Task: estimate the ML-r2SCAN+rVV10 result for SrOsCl6 (space group R-3m).
Answer: separation of the two highest valence bands in the VBM spin channel 0.558 eV

Task: estimate the ML-r2SCAN+U result for monoclinic GeMn5(AsO4)4 (space group P21).
Answer: separation of the two highest valence bands in the VBM spin channel 0.013 eV

Q: What does ML-r2SCAN+U give for triclinic Ra8Gd3LuTi4O24 (space group P1)?
A: The separation of the two highest valence bands in the VBM spin channel is 0.012 eV.

Q: What does ML-r2SCAN+U give for triclinic KNiPO4 (space group P-1)?
A: The separation of the two highest valence bands in the VBM spin channel is 0.012 eV.

Q: What does ML-r2SCAN+U give for orthorhombic Co2(SeO3)F2 (space group Pnma)?
A: The separation of the two highest valence bands in the VBM spin channel is 0.002 eV.

Task: estimate the ML-r2SCAN+U result for RaCoV2O8 (space group P-3).
Answer: separation of the two highest valence bands in the VBM spin channel 0.010 eV

Q: What does ML-r2SCAN+U give for monoclinic La4HfTiCo2O12 (space group C2/c)?
A: The separation of the two highest valence bands in the VBM spin channel is 0.008 eV.

Q: What does ML-r2SCAN+U give for pyrochlore Y2Mn2O7?
A: The separation of the two highest valence bands in the VBM spin channel is 0.000 eV.

Q: What does ML-r2SCAN+U give for monoclinic SrCu7Au8F40 (space group C2/c)?
A: The separation of the two highest valence bands in the VBM spin channel is 0.003 eV.

Task: estimate the ML-r2SCAN result for Ce2ThS6 (space group Immm).
Answer: separation of the two highest valence bands in the VBM spin channel 0.058 eV

Task: estimate the ML-r2SCAN+U result for Mn3Ga2Ti(AsO4)6 (space group P-1).
Answer: separation of the two highest valence bands in the VBM spin channel 0.246 eV

Q: What does ML-r2SCAN+U+rVV10 give for trigonal TlPbCrCl6 (space group P312)?
A: The separation of the two highest valence bands in the VBM spin channel is 0.182 eV.